Rough figures, taken from calculations and perturbed at random

[approximate HSE06] crystalline InGaZnO4, with Ga and Zn ordered in rows, W substituting for In directly beside F on the O sublattice (remark: F_O–W_In(+4) may not be converged): transition level below conduction band (+4/+3) = 1.45 eV
[approximate HSE06] alpha-Al2O3, Cl on O's site next to Zn on Al's site (remark: at or just beyond a band edge in HSE06): 0/-2 thermodynamic level below the CBM = -0.4 eV
[approximate HSE06] wurtzite GaN, F on N's site next to Sc on Ga's site: ε(+2/0) measured down from the conduction band edge = 0.44 eV
[approximate HSE06] tetragonal rutile SnO2, single Zn atom replacing Sn paired with Zn at a site normally held by Sn at nearest-neighbour distance (remark: the host may rearrange around Zn_Sn–Zn_Sn(-2)): distance of the -2/-3 level below the conduction band = 0.65 eV